Surrogate-model predictions

| crystal | functional | remark | work of separation W_sep [J m-2] |
|---|---|---|---|
| P4/mmm MnPt(110) on I4/mmm Bi2O2Te(101) | ML-r²SCAN+rVV10 | this method failed a lab check: work of separation | 1.39 |
| P-3m1 SiTe2(10-10) on P-6m2 ZrTe(11-20) | ML-r²SCAN+rVV10 | - | 1.65 |
| Ce(001)–SrSnO3(001) interface | ML-r²SCAN+rVV10 | this method failed a lab check: a work of adhesion's change between two substrates | 3.69 |
| NbGe2(0001) on a cubic GaN(110) substrate | ML-r²SCAN+rVV10 | this method failed a lab check: work of separation | 2.05 |